Every entry in this file is a machine-learned estimate of what the listed functional would return, not a calculated or measured result. Some random noise has been added.

ML-estimated HSE06 pair binding energy (neutral charge states, negative if unbound) for interstitial vanadium as a nearest neighbour of a single Si atom replacing Sb in GaSb (F-43m): 1.29 eV.
The ML-estimated HSE06 data give the incremental interstitial binding energy for the W interstitial held at a vacancy decorated with four B on adjacent substitutional sites in Ge (Fd-3m) (remark: all defects neutral) as 4.8 eV.
Within the ML-estimated r2SCAN approximation, the segregation energy (minimum dopant energy over interface sites minus its energy within the semiconductor) for Ta2Co (relaxed from COD 1524529) on Si(111) with the Cu interstitial at the interface (remark: an idealized interface) takes the value about -1.69 eV.
Next is Mg substituting for Si at the junction of W5Si3 and Si(111) (remark: an idealized interface), where ML-estimated r2SCAN puts the interface segregation energy (referenced to the dopant inside the semiconductor, negative if the best interface site attracts it) at about -2.62 eV.
When a single F atom replacing O immediately neighbouring P substituting for O in TiO2 (I41/amd) is treated with ML-estimated HSE06, the pair binding strength (energy by which the neutral pair lies below its separate neutral constituents) is 1.78 eV.
Checked the ML-estimated r2SCAN relaxed adhesion energy (work per area to split the interface, minimized over which surface keeps the impurity) for the Cr(110)/Si2N2O(110) (sinoite structure) boundary decorated with 1.3e15 N atoms per square centimetre (remark: not checked against measurements) and got about 1.20 J/m2.
As for the Au-on-Si substitution as a nearest neighbour of substitutional S on the O site in α-quartz SiO2, the pair dissociation energy (energy needed to split the neutral pair into isolated neutral defects) with ML-estimated HSE06 comes out at 2.5 eV.
Result for a single Fe interstitial bound to the dopant-decorated vacancy C4V in germanium (remark: all defects neutral), ML-estimated HSE06 level, stepwise interstitial binding energy: 2.8 eV.
Entry for Ag(111) deposited over S at an areal density of 11.4 nm^-2 on VSi2(11-21) (C40 structure) (remark: not checked against measurements): ML-estimated r2SCAN work of separation (relaxed, with the impurity staying on whichever surface gives the lower energy) = 0.58 J/m2.
At the ML-estimated HSE06 level, the neutral-state binding energy for crystalline InGaZnO4, with Ga and Zn ordered in rows with Au on the Ga sublattice sitting right next to the Ga vacancy is 1.15 eV.
For Bi at a site normally held by Si at the interface of Si(001) with an overlayer of amorphous B0.9Hf0.1O1.55 (remark: an idealized interface; a learned potential made the glass), we find the ML-estimated r2SCAN minimum segregation energy (interface minus semiconductor interior, at the most favourable site) to be -0.6 eV.
If ML-estimated HSE06 is used for the Re-on-Zr substitution paired with substitutional Cu on the Zr site at nearest-neighbour distance in ZrSiO4 (I41/amd), the resulting pair binding strength (energy by which the neutral pair lies below its separate neutral constituents) is 2.4 eV.
Estimated pair dissociation energy (energy needed to split the neutral pair into isolated neutral defects) for a complex of substitutional Ga on the Si site and substitutional Sn on the Si site at nearest-neighbour separation in SiGe, ordered as zinc blende (the real alloy is random) (ML-estimated HSE06): 0.8 eV.
For the neutral complex binding energy for the first-neighbour pair formed by In at a site normally held by Si and an extra Hf atom between lattice sites in SiGe (F-43m), the ML-estimated HSE06 value is 1.37 eV.
The binding energy (energy released when two neutral defects form a neutral pair) obtained with ML-estimated HSE06 for interstitial Nb and a single As atom replacing Ge in adjacent positions in the SiGe (F-43m) lattice is 0.74 eV.
Result for a pair of adjacent defects in wurtzite GaN comprising the S_i defect and a single Pd interstitial (remark: all defects neutral), ML-estimated HSE06 level, pair binding energy: 3.09 eV.
